Estimated by a model fitted to DFT

When interstitial Fe next to interstitial vanadium (V, which isn't a vacancy) in diamond cubic Si in Fd-3m is calculated with ML-estimated HSE, the pairing energy for Fe_i^• + vanadium_i^• -> (Fe_i-vanadium_i)^•• (positive = bound) is 0.24 eV. We ran ML-HSE on the S–H complex (S_C–H_i) in 3C-SiC in F-43m and found that its pairing energy for S_C^•• + H_i^• -> (S_C-H_i)^••• (positive = bound) is -0.88 eV. When Ti_i diffusion in Ge in Fd-3m (diamond-cubic, neutral charge state) is calculated with estimated r²SCAN, the migration barrier is 1.2 eV. We ran ML-estimated HSE on the Nb–Co complex (Nb_Hf–Co_i) in monoclinic HfO2 (remark: shallow levels aren't counted) and found that its ε(1-/2-) − Ev is 5.27 eV. When migration of the I_O–V_O pair in Ga2O3 in C2/m (β-phase, 3+ charge state) is calculated with ML-estimated HSE, the migration barrier is 2.45 eV. When the vacancy–Na complex (V_N–Na_i) in wurtzite GaN is calculated with ML-predicted HSE (remark: shallow levels aren't counted), the ε(2+/1+) − Ev is 2.4 eV. When the Mg–Te complex (Mg_Al–Te_As) in cubic AlAs is calculated with estimated HSE, the pairing energy for Mg_Al′ + Te_As^• -> (Mg_Al-Te_As)^× (positive = bound) is 0.61 eV. We ran ML-estimated HSE on the O–Sn complex (O_Se–Sn_W) in 2H-WSe2 (remark: shallow levels aren't counted) and found that its ε(1-/2-) − Ev is 0.69 eV. We ran ML-HSE on the Be–I complex (Be_Al–I_O) in α-Al2O3 in R-3c and found that its pairing energy for Be_Al′ + I_O^• -> (Be_Al-I_O)^× (positive = bound) is 1.71 eV. We ran ML-estimated HSE on the Ag–Cl complex (Ag_In–Cl_i) in cubic In2O3 and found that its pairing energy for Ag_In′′ + Cl_i^• -> (Ag_In-Cl_i)′ (positive = bound) is 1.29 eV. We ran ML-estimated HSE on the S–Be complex (S_O–Be_i) in baddeleyite (ZrO2) and found that its pairing energy for S_O^•••• + Be_i^•• -> (S_O-Be_i)^•••••• (positive = bound) is -1 eV. We ran surrogate HSE on K on Ga's site next to Mg on Ga's site in zinc-blende GaAs in F-43m (remark: shallow levels aren't counted) and found that its ε(0/1-) − Ev is 0.21 eV.